According to ML-RPBE, a (1 0 1)-oriented tetragonal Ti₄NiZnIn₁₀ surface (P4/mmm) has a CO adsorption energy (RPBE) of -1.5 eV. According to ML-HSE06 hybrid DFT, a Ga_Se center in monoclinic ZrSe₃ (P2₁/m) (remark: further charges may be stable) has a charge-state transition level (−1/0) referenced to the VBM of 0.8 eV. At the ML-r2SCAN+U level, monoclinic Ge₂(NO₄)F (C2/c) shows a ΔE_f of -1.3 eV per atom. According to ML-r2SCAN+rVV10, tetragonal Zr₃Ge(110) deposited on cubic Cr(111) (remark: this method failed a lab check) has a separation work of 4.3 J m-2. At the ML-HSE06+SOC level, the ZnCdSe (Zn fraction 0.375)/In₀.₈₇₅Al₀.₁₂₅As₀.₀₆₂₅P₀.₉₃₇₅ heterojunction, pseudomorphic on InP(001) (remark: this method failed a lab check) shows a conduction band lineup (In₀.₈₇₅Al₀.₁₂₅As₀.₀₆₂₅P₀.₉₃₇₅ measured from Zn₀.₃₇₅Cd₀.₆₂₅Se) of 0.3 eV. At the ML-r2SCAN with hybrid band edges level, a-Si₀.₉Hf₀.₁O₂/3C-SiC (remark: a learned potential made the glass; this method failed a lab check) shows a conduction-edge offset (Si₀.₉Hf₀.₁O₂ relative to 3C-SiC) of 3.6 eV. At the ML-r2SCAN+rVV10 level, C2/m TaAs2(100) on P42/mnm GeO2(100) (remark: this method failed a lab check) shows a separation work of 1.2 J m-2. According to ML-GGA-PBEsol, HfMn2 (P63/mmc) has an estimated E_gap of 0.0 eV. According to ML-r2SCAN meta-GGA, rhombohedral Nb₂Ga₉Rh (R3̄) has a compression modulus of 116 GPa. According to ML-r2SCAN+rVV10, cubic Xe(100) deposited on tetragonal ZnIn₂Te₄(100) (remark: this method failed a lab check) has a separation work of 0.1 J m-2. According to ML-r2SCAN+rVV10 with HSE06 band edges, cubic SiC₂N₄(111) on orthorhombic LaGaO₃(110) has a valence band lineup (SiC₂N₄ measured from LaGaO₃) of 0.5 eV. According to ML-r2SCAN+U, monoclinic Y₂Fe₃CuAs₂At₂O₉ (P2₁/c) has an electron effective mass m* of 2.0 m_0.